YV2InSi2Pd9Ru in P4mm / ML-r2SCAN meta-GGA / plasma frequency: 2.55 eV
nickel scandium telluride NiSc2Te4 in #12 / ML-r2SCAN meta-GGA / plasma frequency: 1.50 eV
LiEu2Hg intermetallic in #123 / ML-r2SCAN meta-GGA / plasma frequency: 2.75 eV
barium rhodium sulfide Ba6RhS in #148 / ML-r²SCAN, from the Fermi surface / mean plasma frequency: 1.48 eV
barium rhodium germanide Ba3Rh7Ge2 in #166 / ML-r2SCAN meta-GGA / plasma frequency: 2.58 eV
Tb11Rh4Cd9 intermetallic in #65 / ML-r2SCAN meta-GGA / plasma frequency: 2.72 eV
Hf6Sc2Be6Cd3Sb4 in C2/m / ML-r2SCAN meta-GGA / plasma frequency: 2.66 eV
Zr2Os6Ga intermetallic in #166 / ML-r2SCAN meta-GGA / plasma frequency: 2.96 eV